# Learned estimates of DFT results for real and hypothetical materials (not simulated directly)

formula; functional; remark; result
In0.75Al0.25As/In0.25Al0.75P0.5Sb0.5 on In0.125Ga0.875P(001); ML-HSE06 + spin-orbit coupling; this method failed a lab check; valence band step from In0.25Al0.75P0.5Sb0.5 to In0.75Al0.25As -0.11 eV
junction between MgS and In0.125Al0.0625Ga0.8125As grown on GaAs(001); ML-HSE06 + spin-orbit coupling; this method failed a lab check; valence band step from In0.125Al0.0625Ga0.8125As to MgS -2.44 eV
Al0.9375Ga0.0625As/In0.3125Al0.6875P on AlAs0.3125P0.6875(110); ML-HSE06 + spin-orbit coupling; this method failed a lab check; valence band step from In0.3125Al0.6875P to Al0.9375Ga0.0625As 0.41 eV
junction between ZnTe0.375Se0.625 and In0.0625Al0.625Ga0.3125As grown on InAs0.0625P0.9375(001); ML-HSE06 + spin-orbit coupling; this method failed a lab check; valence band step from In0.0625Al0.625Ga0.3125As to ZnSe0.625Te0.375 -0.24 eV
junction between Ga0.0625In0.9375As and In0.3125Al0.6875As0.5625Sb0.4375 grown on GaSb(110); ML-HSE06 + spin-orbit coupling; this method failed a lab check; valence band step from In0.3125Al0.6875As0.5625Sb0.4375 to In0.9375Ga0.0625As -0.09 eV
GaAs0.3125Sb0.6875/GaP on AlAs0.3125P0.6875(110); ML-HSE06 + spin-orbit coupling; this method failed a lab check; valence band step from GaP to GaAs0.3125Sb0.6875 1.44 eV
junction between In0.4375Ga0.5625As0.9375Sb0.0625 and AlSb0.125As0.875 grown on InP(001); ML-HSE06 + spin-orbit coupling; this method failed a lab check; valence band step from AlAs0.875Sb0.125 to In0.4375Ga0.5625As0.9375Sb0.0625 0.34 eV
junction between Sn0.125Ge0.875 and Ge0.15625Si0.84375 grown on Si0.21875Ge0.78125(110); ML-HSE06 + spin-orbit coupling; this method failed a lab check; valence band step from Si0.84375Ge0.15625 to Ge0.875Sn0.125 0.87 eV
junction between MgS and Hg0.0625Zn0.9375S0.625Se0.25Te0.125 grown on MgS(001); ML-HSE06 + spin-orbit coupling; this method failed a lab check; valence band step from Hg0.0625Zn0.9375S0.625Se0.25Te0.125 to MgS -1.70 eV
junction between ZnTe and Al0.8125In0.1875Sb grown on AlSb(001); ML-HSE06 + spin-orbit coupling; this method failed a lab check; valence band step from In0.1875Al0.8125Sb to ZnTe -0.41 eV
junction between Ge0.75Si0.25 and Ge0.21875Si0.78125 grown on Ge(110); ML-HSE06 + spin-orbit coupling; this method failed a lab check; valence band step from Si0.78125Ge0.21875 to Si0.25Ge0.75 0.29 eV
junction between Al0.0625Ga0.9375As0.1875Sb0.8125 and GaSb grown on GaAs(001); ML-HSE06 + spin-orbit coupling; this method failed a lab check; valence band step from GaSb to Al0.0625Ga0.9375As0.1875Sb0.8125 -0.19 eV
junction between In0.75Ga0.25As0.6875P0.3125 and Ga0.875Al0.125Sb grown on InP(001); ML-HSE06 + spin-orbit coupling; this method failed a lab check; valence band step from Al0.125Ga0.875Sb to In0.75Ga0.25As0.6875P0.3125 -0.88 eV
junction between Al0.8125In0.1875N and Ga0.25Al0.75N grown on Al0.0625Ga0.9375N(0001); ML-HSE06 + spin-orbit coupling; this method failed a lab check; valence band step from Al0.75Ga0.25N to In0.1875Al0.8125N 0.11 eV
junction between In0.625Al0.1875Ga0.1875P and Si grown on GaAs(110); ML-HSE06 + spin-orbit coupling; this method failed a lab check; valence band step from Si to In0.625Al0.1875Ga0.1875P -0.36 eV
junction between CdTe0.25Se0.75 and In0.5Al0.5As0.375P0.625 grown on InP(001); ML-HSE06 + spin-orbit coupling; this method failed a lab check; valence band step from In0.5Al0.5As0.375P0.625 to CdSe0.75Te0.25 0.07 eV